CsOsC3O3Cl3 in P21/c
functional: ML-r²SCAN with spin–orbit coupling
conduction spin splitting coefficient α: 0.0000 eV Å

AgIn4Li3Cs4Br20 in C2/c, No. 15
functional: ML-r²SCAN with spin–orbit coupling
conduction spin splitting coefficient α: 0.0000 eV Å

C10H8Br2O2S in P-1, No. 2
functional: ML-r²SCAN with spin–orbit coupling
conduction spin splitting coefficient α: 0.0000 eV Å

Ga3Lu2La3O12 in Ia-3d, No. 230
functional: ML-r²SCAN with spin–orbit coupling
conduction spin splitting coefficient α: 0.0000 eV Å

ThAgRbBr6 in P-1, No. 2
functional: ML-r²SCAN with spin–orbit coupling
conduction spin splitting coefficient α: 0.0000 eV Å

Au3NbTe2S2 in Cmm2
functional: ML-r²SCAN with spin–orbit coupling
conduction spin splitting coefficient α: 0.2189 eV Å

ZrCu2O5 in Pm-3n, No. 223
functional: ML-r²SCAN with spin–orbit coupling
conduction spin splitting coefficient α: 0.0000 eV Å

RuRb4O5 in C2, No. 5
functional: ML-r²SCAN with spin–orbit coupling
conduction spin splitting coefficient α: 0.0901 eV Å

CuCs2Sb in Cmcm, No. 63
functional: ML-r²SCAN with spin–orbit coupling
conduction spin splitting coefficient α: 0.0000 eV Å

SrNaCl2F in P21/m, No. 11
functional: ML-r²SCAN with spin–orbit coupling
conduction spin splitting coefficient α: 0.0000 eV Å

TeOCl2 in Pca21
functional: ML-r²SCAN with spin–orbit coupling
conduction spin splitting coefficient α: 0.2984 eV Å

Y2BaF8 in C2/m, No. 12
functional: ML-r²SCAN with spin–orbit coupling
conduction spin splitting coefficient α: 0.0000 eV Å

KLuC2O6 in C2/c, No. 15
functional: ML-r²SCAN with spin–orbit coupling
conduction spin splitting coefficient α: 0.0000 eV Å

AuCuRb2I6 in C2/m, No. 12
functional: ML-r²SCAN with spin–orbit coupling
conduction spin splitting coefficient α: 0.0000 eV Å

Ba5Si3Se13S2 in P-1, No. 2
functional: ML-r²SCAN with spin–orbit coupling
conduction spin splitting coefficient α: 0.0000 eV Å

Si9H15C16N3 in Cc, No. 9
functional: ML-r²SCAN with spin–orbit coupling
conduction spin splitting coefficient α: 0.0575 eV Å

Ba3Sc2(SeO3)6 in R-3c
functional: ML-r²SCAN with spin–orbit coupling
conduction spin splitting coefficient α: 0.0000 eV Å

RbH in Fm-3m
functional: ML-r²SCAN with spin–orbit coupling
conduction spin splitting coefficient α: 0.0000 eV Å

Cs2MgGeBr6 in R-3
functional: ML-r²SCAN with spin–orbit coupling
conduction spin splitting coefficient α: 0.0000 eV Å

Co2MgSiP3Se6 in P-1, No. 2
functional: ML-r²SCAN with spin–orbit coupling
conduction spin splitting coefficient α: 0.0000 eV Å

InAlI6 in R-3
functional: ML-r²SCAN with spin–orbit coupling
conduction spin splitting coefficient α: 0.0000 eV Å

CeNI in P4/nmm
functional: ML-r²SCAN with spin–orbit coupling
conduction spin splitting coefficient α: 0.0000 eV Å

Hg6TlTe4Br5 in I4/m, No. 87
functional: ML-r²SCAN with spin–orbit coupling
conduction spin splitting coefficient α: 0.0000 eV Å

HI in Cmc21
functional: ML-r²SCAN with spin–orbit coupling
conduction spin splitting coefficient α: 0.2884 eV Å